Estimates, from a fitted model

# ML-estimated atomic volume [Å³/atom]; ML-estimated T_m [K]; ML-estimated bulk modulus B [GPa]; ML-estimated Debye temperature θ_D [K]
KCeTe₄: 35.3 1233 27 160
RbGaTe₂: 35.5 1012 18 150
RbMgH3: 14.40 877 32 420
La7.2Pr0.8Ta7S22: 21.3 1871 90 290
H₈BSC₄ClO₂: 11.01 379 12 270
Tl₄Ge₅Sb₈Se₂₄: 27.6 792 25 170
Si₂SbPd₂: 16.95 1148 110 270
Ca₂GdRuO₆: 12.80 2010 140 460
H₂S₃: 17.34 294 9 210
Tm2SrTe2Cr2O14: 12.51 1833 140 430
La₁₅C₁₉: 18.85 1842 75 310
ZrMg3: 22.1 1173 52 390
Na3GdAs2S8: 24.3 891 26 220
Er3Ni13B2: 12.53 1650 160 380
K₂Mn₃Mo₃H₆O₁₆: 12.76 935 43 310
Pd₀.₆Ga₀.₄Pt₄: 14.89 1662 260 230